Machine-learning estimates, not calculations

Formula; Method; Remark; Result
Cs2PtCl6(100) on a GeAsSe(001) substrate; ML-r2SCAN+rVV10; -; interface separation energy 0.16 J m-2
V3Sn(100) on a Co2AlSi2(0001) substrate; ML-r2SCAN+rVV10; -; interface separation energy 3.6 J m-2
NbB2(0001) on a ZnPdF6(01-12) substrate; ML-r2SCAN+rVV10; this method failed a lab check: work of separation; interface separation energy 5.69 J m-2
HoTl(110) on a ferroelectric orthorhombic ZrO2(110) substrate; ML-r2SCAN+rVV10; this method failed a lab check: work of separation; interface separation energy 2.46 J m-2
tetragonal MoO2(100) on a LiPd(10-10) substrate; ML-r2SCAN+rVV10; -; interface separation energy 1.41 J m-2
TiSi2(010) (C49 structure) covered by Cu(001); ML-r2SCAN+rVV10; this method has passed no lab check, and failed one on pairs that react; work of interfacial separation per unit area 3.14 J m-2
I4/mcm Ta2B(001) on Pm-3m ZrIr3(100); ML-r2SCAN+rVV10; -; interface separation energy 6.86 J m-2
Ru(10-10) on an As2Te3(100) substrate; ML-r2SCAN+rVV10; this method failed a lab check: work of separation; interface separation energy 2.87 J m-2
PdSi(101) on a NdPO4(010) substrate; ML-r2SCAN+rVV10; this method failed a lab check: work of separation; interface separation energy 0.52 J m-2
Fm-3m Co2MnAl(111) on P63/mmc NiSb(0001); ML-r2SCAN+rVV10; -; interface separation energy 4.83 J m-2
TmAu(110) on a SiSe2(010) substrate; ML-r2SCAN+rVV10; this method failed a lab check: work of separation; interface separation energy 1.13 J m-2
Ti2O(01-11) on an Au(110) substrate; ML-r2SCAN+rVV10; -; interface separation energy 3 J m-2